ML-r2SCAN+rVV10 with HSE06 band edges gives single-layer BiOI on a NbS2 electrode (remark: this method failed a lab check) an n-type Schottky barrier height of 1.3 eV.
ML-HSE06 hybrid DFT gives the point defect Ga_N in Tb3ONSe2 (space group C2/m, no. 12) (remark: further charges may be stable; 4f levels left out) a transition level ε(0/1-) measured from the VBM of 2.2 eV.
ML-r2SCAN+rVV10 predicts that BL Bi3SBr7 (remark: this method failed a lab check) has a separation energy per unit area of 0.21 J m-2.
ML-r2SCAN+rVV10 predicts that the Rh(001)/litharge-structured SnO(001) interface (remark: this method failed a lab check) has an interface separation energy of 2.5 J m-2.
ML-r2SCAN meta-GGA predicts that Cs4MgCdPb2 (space group C2/m, no. 12) (remark: without LO-TO splitting) has a highest-frequency Γ mode without LO–TO splitting of 263 1/cm.
ML-r2SCAN meta-GGA predicts that the (110) Nb2Ni3Ru3 surface (space group P1, no. 1) has a surface energy γ of 2.7 J m-2.
ML-r2SCAN+rVV10 with HSE06 band edges predicts that P-4m2 AlGaAs2(112) [zincblende (110)] on P63/mmc Al5C3N(0001) has a VBM of AlGaAs2 relative to Al5C3N of 0.2 eV.
ML-r2SCAN, quasi-harmonic to first order gives Sr6Mg23Ga (space group C222, no. 21) a r2SCAN-calculated average linear thermal expansivity at T = 300 K of 19 ×10⁻⁶ K⁻¹.
an ML model of a dielectric-dependent hybrid + SOC predicts that La0.5Bi0.5ScO3/SrZrO3 on KNb0.75Sb0.25O3(001) (remark: this method failed a lab check) has a CBM of SrZrO3 relative to La0.5Bi0.5ScO3 of 0.8 eV.
ML-r2SCAN meta-GGA gives a dilute Mo solute in Zn (space group Fm-3m) a heat of solution with respect to the pure elemental solute of 1.2 eV.
ML-r2SCAN meta-GGA predicts that the (10-1) Th4ZrC6 surface (space group C2/m, no. 12) has a surface energy γ of 1.2 J m-2.
ML-HSE06 hybrid DFT gives O vacancy in LiNiCO3 (space group P-1) (remark: further charges may be stable) a transition level ε(1+/0) measured from the VBM of 1.6 eV.
ML-r2SCAN+rVV10 predicts that Mg4HgS5 (space group R-3m, no. 166) has a hole eff. mass of 1.0 m0.
ML-r2SCAN meta-GGA predicts that the (001) LaPt2InAl surface (space group I-4m2, no. 119) has a surface energy γ of 1.3 J m-2.
ML-r2SCAN meta-GGA gives a-SiO2/a-HfO2 (oxide layer: 75% Ba + 25% Zr) (remark: a learned potential made the glass; this method failed a lab check; the HfO2 is largely crystalline) a V_th shift of -1.13 V.
ML-r2SCAN meta-GGA gives Fe3Al10 (space group P63/mmc, no. 194) (remark: without LO-TO splitting) a highest-frequency Γ mode without LO–TO splitting of 455 1/cm.